## cubic Sr2SbRhO6 (Fm-3m, no. 225), neutral vacancy on the O sublattice (V_O), oxygen chemical potential at its upper limit
ML-r2SCAN results
formation energy E_f: 3.51 eV

## monoclinic RbAsS3 (P21, no. 4), neutral vacancy on the As sublattice (V_As), arsenic chemical potential at its upper limit
ML-r²SCAN+rVV10 results
formation energy E_f: 1.33 eV

## KZr2N3 (I4/mmm), neutral N vacancy, N-rich
ML-r2SCAN results
formation energy E_f: 3.66 eV

## tetragonal Ta2Se (P4/nmm, no. 129), neutral vacancy on the Se sublattice (V_Se), selenium chemical potential at its upper limit
ML-r²SCAN+rVV10 results
formation energy E_f: 2.79 eV

## orthorhombic Sm2HoW2 (Pmm2, no. 25), neutral vacancy on the Sm sublattice (V_Sm), samarium chemical potential at its upper limit
ML-r2SCAN results
formation energy E_f: 2.43 eV

## trigonal CaMgTe2 (P-3m1, no. 164), neutral vacancy on the Te sublattice (V_Te), tellurium chemical potential at its upper limit
ML-r²SCAN+rVV10 results
formation energy E_f: 4.17 eV

## Sm5AgCdSb (Fmmm), neutral Sb vacancy, Sb-rich
ML-r2SCAN results
formation energy E_f: 4.05 eV

## monoclinic LiFeWO4Cl (P21/m, no. 11), neutral vacancy on the W sublattice (V_W), tungsten chemical potential at its upper limit
ML-r2SCAN results
formation energy E_f: 7.37 eV

## BaCa7N4 (P21/m), neutral Ca vacancy, Ca-rich
ML-r2SCAN results
formation energy E_f: 1.77 eV

## C20H26N4O6 (P-1), neutral C vacancy, C-rich
ML-r2SCAN results
formation energy E_f: 0.28 eV

## trigonal Zr2O (P-3m1, no. 164), neutral vacancy on the Zr sublattice (V_Zr), zirconium chemical potential at its upper limit
ML-r2SCAN results
formation energy E_f: 2.51 eV

## SrCo2Se3 (P41212), neutral Se vacancy, Se-rich
ML-r2SCAN results
formation energy E_f: 2.79 eV

## orthorhombic Rb10Sr4Mg6Te15 (Pnma, no. 62), neutral vacancy on the Te sublattice (V_Te), tellurium chemical potential at its upper limit
ML-r2SCAN results
formation energy E_f: 3.80 eV

## tetragonal Ti4Nb3Sn (P4/mmm, no. 123), neutral vacancy on the Nb sublattice (V_Nb), niobium chemical potential at its upper limit
ML-r2SCAN results
formation energy E_f: 2.16 eV

## monoclinic Nd2BP (C2/m, no. 12), neutral vacancy on the P sublattice (V_P), phosphorus chemical potential at its upper limit
ML-r²SCAN+rVV10 results
formation energy E_f: 3.77 eV

## orthorhombic YSnSi (Cmcm, no. 63), neutral vacancy on the Sn sublattice (V_Sn), tin chemical potential at its upper limit
ML-r2SCAN results
formation energy E_f: 1.32 eV

## hexagonal MoSeS (P-6m2, no. 187), neutral vacancy on the S sublattice (V_S), sulfur chemical potential at its upper limit
ML-r²SCAN+rVV10 results
formation energy E_f: 3.35 eV

## SnInBi (F-43m), neutral Bi vacancy, Bi-rich
ML-r²SCAN+rVV10 results
formation energy E_f: 1.10 eV

## orthorhombic MnAl2Si (Cmcm, no. 63), neutral vacancy on the Mn sublattice (V_Mn), manganese chemical potential at its upper limit
ML-r2SCAN results
formation energy E_f: 2.10 eV

## cubic Pd2Sb (Fm-3m, no. 225), neutral vacancy on the Pd sublattice (V_Pd), palladium chemical potential at its upper limit
ML-r2SCAN results
formation energy E_f: 0.53 eV

## CsK2CuO2 (I4/mmm), neutral O vacancy, O-rich
ML-r2SCAN results
formation energy E_f: 4.46 eV

## tetragonal Ga2SiN3 (I41/a, no. 88), neutral vacancy on the Ga sublattice (V_Ga), gallium chemical potential at its upper limit
ML-r2SCAN results
formation energy E_f: 1.62 eV

## tetragonal Ca2CoNbO6 (I4/m, no. 87), neutral vacancy on the O sublattice (V_O), oxygen chemical potential at its upper limit
ML-r2SCAN results
formation energy E_f: 4.12 eV

## trigonal SrScSiN3 (P3112, no. 151), neutral vacancy on the N sublattice (V_N), nitrogen chemical potential at its upper limit
ML-r2SCAN results
formation energy E_f: 4.36 eV